BeSr5S6 [C2/m, monoclinic] / ML-r2SCAN+rVV10 and r2SCAN / hole polaron stabilization energy 106 meV
Zn7Al6S16 [Pcca, orthorhombic] / ML-r2SCAN / ε0 − ε∞ 3.27
NaLiRbTe3 [P-3, trigonal] / ML-r2SCAN+rVV10 / estimated minimum direct energy gap 0.80 eV
FeCa2Sb2 [P-1, triclinic] / ML-HSE06 / sub-gap reflectivity R 0.290
Fe16GaCr10Mg [F-43m, cubic] / ML-r2SCAN / transport spin polarization 24 %
CH8PN [Pnma, orthorhombic] / ML-r2SCAN+SOC / spin-splitting energy ΔE (VB) 0.00 meV
LaHo3N4 [P2/c] / ML-r2SCAN+SOC / spin-orbit-induced spin splitting in the conduction band 0.0 meV
Sm2GeB2O8 [Pbcn, orthorhombic] / ML-r2SCAN shifted to the HSE06 gap / photon energy hν at the 10 per micron onset of direct absorption 7.34 eV
W7RuSe16 [Cm, monoclinic] / ML-HSE06+D3 / atomic volume 19.6 A^3/atom
amorphous N73B27 / ML-r2SCAN (remark: a learned potential made the glass) / bond length (mean) 1.592 Å
Al5Co2Ge5H4Pd4 [P4/mmm, tetragonal] / ML-r2SCAN / single-crystal elastic constant C66 47.2 GPa
GdKCs2Cl6 [Fm-3m, cubic] / ML-r2SCAN+rVV10 / atomic volume 34.6 A^3/atom